Estimates for ideal, clean interfaces

Crystal, Method, Remark, Work of separation [J/m²]
NaN3(11-20) (R-3m) covered by Mg(10-10) (P63/mmc), surrogate r2SCAN+rVV10, this method failed a lab check: work of separation, 0.49
InN(11-20) (P63mc) covered by CsF(100) (Fm-3m), surrogate r2SCAN+rVV10, -, 0.85
MgTiO3(0001) (R-3) covered by Al4CO4(110) (Cmc21), surrogate r2SCAN+rVV10, -, 1.75
Bi2Ir2O7(100) (Fd-3m) covered by TiSe2(0001) (P-3m1), surrogate r2SCAN+rVV10, -, 0.55